These calculated values have been blurred a little, so none is exact

zinc-blende aluminium arsenide (F-43m), titanium diffusing interstitially, singly positive, unpaired electrons: 3 by approximate DFT (r2SCAN) -> migration barrier (in all three dimensions) 2.01 eV
rutile germanium oxide (P4_2/mnm), germanium-vacancy-assisted migration of germanium-site niobium, triply negative by approximate hybrid DFT (HSE06) -> migration barrier (along [0 0 1]) 4.22 eV
zinc-blende ZnTe (F-43m), phosphorus diffusing interstitially, singly positive by approximate hybrid DFT (HSE06) -> migration barrier (in all three dimensions) 0.8 eV
polar orthorhombic hafnium dioxide (Pca2_1), magnesium diffusing interstitially, doubly positive by approximate DFT (r2SCAN) -> migration barrier (along [0 0 1]) 1.89 eV